Estimated by a model fitted to DFT

ML-r2SCAN+rVV10 predicts that Rh(001)/TiO2(110) (brookite type) (remark: this method failed a lab check: a work of adhesion's change between two substrates) has a work of separation of 1.59 J/m².

ML-r2SCAN+rVV10 gives Y2C(10-14) grown on Y5Ge3(10-10) a work of separation of 1.67 J/m².

ML-r2SCAN+rVV10 gives P-3m1 Ho2O2Se(0001) on Fm-3m CdF2(111) a work of separation of 1.6 J/m².

ML-r2SCAN+rVV10 predicts that Ca4Sb2O(001) grown on Y3TaO7(010) has a work of separation of 0.81 J/m².

ML-r2SCAN+rVV10 predicts that YCuS2(100) grown on CaHI(001) has a work of separation of 0.25 J/m².

ML-r2SCAN+rVV10 gives β-W(100) grown on LaMg3(110) a work of separation of 3.14 J/m².

ML-r2SCAN+rVV10 predicts that SrNiF6(11-20) grown on rhombohedral MoS2(0001) has a work of separation of 0.35 J/m².

ML-r2SCAN+rVV10 gives P-6m2 ZrTe(10-10) on P-43m Cu3TaS4(110) (remark: this method failed a lab check: work of separation) a work of separation of 0.51 J/m².

ML-r2SCAN+rVV10 gives LaCuO3(01-12) grown on ScAs(100) a work of separation of 4.5 J/m².

ML-r2SCAN+rVV10 predicts that Hf2Te(001) grown on SrNb6O16(010) (remark: this method failed a lab check: work of separation) has a work of separation of 1.94 J/m².

ML-r2SCAN+rVV10 predicts that Ag(110) grown on CuAu3(100) has a work of separation of 2.61 J/m².

ML-r2SCAN+rVV10 gives Bi(0001) grown on YPt2(111) a work of separation of 1.82 J/m².